# Predictions of a model fitted to DFT (not simulated directly)

ML-r2SCAN meta-GGA predicts that Pd15ZnBeBi7 [P1] has an incompressibility of 107 GPa.
ML-r2SCAN+rVV10 predicts that monoclinic Br3CdCu2I3K2 [C2] has an incompressibility of 17.6 GPa.
ML-r2SCAN meta-GGA gives triclinic B4LaMn [P-1] an incompressibility of 147 GPa.
ML-r2SCAN meta-GGA gives LaYRhMn [Amm2] an incompressibility of 62 GPa.
ML-r2SCAN meta-GGA predicts that monoclinic C3MoTa2 [C2/m] has an incompressibility of 335 GPa.
ML-r2SCAN+rVV10 predicts that rhombohedral LaNaO2 [R-3m] has an incompressibility of 75 GPa.
ML-r2SCAN meta-GGA predicts that rhombohedral BiCaO6Rh2 [R3] has an incompressibility of 161 GPa.
ML-r2SCAN meta-GGA predicts that tetragonal AgHfIrZn [P4mm] has an incompressibility of 151 GPa.
ML-r2SCAN meta-GGA gives orthorhombic AcCd2 [Imma] an incompressibility of 45.2 GPa.
ML-r2SCAN+rVV10 predicts that Mg3Ti2O7 [P-1] has an incompressibility of 155 GPa.
ML-r2SCAN meta-GGA gives triclinic Hf7O16Zr [P-1] an incompressibility of 206 GPa.
ML-r2SCAN meta-GGA predicts that cubic Ga2IrMn [Fm-3m] has an incompressibility of 159 GPa.
ML-r2SCAN meta-GGA predicts that orthorhombic Ge2MnSc [Pbam] has an incompressibility of 88 GPa.
ML-r2SCAN+rVV10 predicts that orthorhombic Ag2Au4YZn5 [Cmmm] has an incompressibility of 119 GPa.
ML-r2SCAN meta-GGA gives monoclinic Al5Mo2SnTi [C2] an incompressibility of 138 GPa.
ML-r2SCAN+U predicts that Cr(OH)Cl2 [C2/c] has an incompressibility of 24.3 GPa.